Surrogate-model predictions for known or invented materials:

## VIr2O7(001) (space group P2_1/c, monoclinic)
ML-r²SCAN results
r2SCAN-calculated hydrogen adsorption energy ΔE_H: -1.62 eV

## GeV16S24(01-1) (space group P-1, triclinic)
an ML model of the study of adsorption in HSE06 (starting from r2SCAN+rVV10's structures) results
hydrogen adsorption energy calculated with the HSE06 hybrid functional: -0.19 eV

## Fe2F (space group Cmcm), (010) surface
ML-r²SCAN results
r2SCAN-calculated fluorine adsorption energy ΔE_F: 0.07 eV

## MnTh3SrSb3(100) (space group Pm-3m, cubic)
ML-RPBE results
Ead of H using RPBE: -0.51 eV

## MnRuZr(11-21) (space group P-62m, hexagonal)
ML-r²SCAN results
r2SCAN-calculated hydrogen adsorption energy ΔE_H: -1.04 eV

## PdMg3Pt4(114) (space group I4/mmm, tetragonal)
ML-RPBE results
Ead of H using RPBE: -0.53 eV

## szmikite (MnSO4·H2O), (110)-oriented surface
ML-r²SCAN results
r2SCAN-calculated oxygen adsorption energy ΔE_O: 2.28 eV

## Ir2SrSe4(101) (space group Pnma, orthorhombic)
ML-RPBE results
Ead of C using RPBE: 3.23 eV

## RuLi4O4(001) (space group I4/m, tetragonal)
an ML model of the study of adsorption in HSE06 (starting from r2SCAN's structures) results
CH3 adsorption energy (HSE06): 0.87 eV

## CaPO3(121) (space group Pnma, orthorhombic)
ML-r²SCAN results
r2SCAN-calculated hydrogen adsorption energy ΔE_H: 0.93 eV

## Ba10Zr3In2Ir15 (space group Pm), (20-1) surface
ML-r²SCAN results
r2SCAN-calculated oxygen adsorption energy ΔE_O: -1.15 eV

## SnSrBa(101) (space group Pnma, orthorhombic)
an ML model of the study of adsorption in HSE06+D4 (starting from r2SCAN+rVV10's structures) results
HSE06+D4 adsorption energy of sulfur: -2.61 eV

## ZnPtSb(111) (space group F-43m, cubic)
ML-RPBE results
energy of adsorption of OH (GGA-RPBE): 0.13 eV

## Pt3Cu2Mn(131) (space group Cmmm, orthorhombic)
ML-BEEF-vdW, on RPBE's structures results
adsorption energy ΔE_H calculated with the BEEF-vdW functional: -0.40 eV

## Ir5FeZn2B2(101) (space group P4/mbm, tetragonal)
ML-RPBE results
Ead of H using RPBE: -0.61 eV

## Pt5InGa (space group P4/mmm), (212) surface
ML-RPBE results
Ead of S using RPBE: -1.31 eV

## Ni2TaAl6(001) (space group C2/m, monoclinic)
ML-RPBE results
Ead of O using RPBE: -1.48 eV

## IrGe(20-1) (space group C2/m, monoclinic)
an ML model of the study of adsorption in HSE06+D4 (starting from r2SCAN+rVV10's structures) results
adsorption energy E_ads of CO calculated using HSE06 with the D4 dispersion correction: -1.98 eV

## TbCr2SiC (space group Cmcm), (041) surface
ML-RPBE results
energy of adsorption of OH (GGA-RPBE): -1.70 eV

## Fe2MnGe (space group Fm-3m), (110) surface
ML-RPBE results
Ead of Cl using RPBE: -1.44 eV

## Pt2Sr6N(100) (space group P2_1/c, monoclinic)
ML-r²SCAN results
r2SCAN-calculated fluorine adsorption energy ΔE_F: -3.27 eV

## Ga8Ta3Tb3(100) (space group Imm2, orthorhombic)
ML-RPBE results
Ead of C using RPBE: 1.56 eV

## Al2HfSi(112) (space group I4/mmm, tetragonal)
ML-RPBE results
Ead of O using RPBE: -1.44 eV

## TiAgZn2 (space group Fm-3m), (100) surface
ML-RPBE results
Ead of C using RPBE: 1.81 eV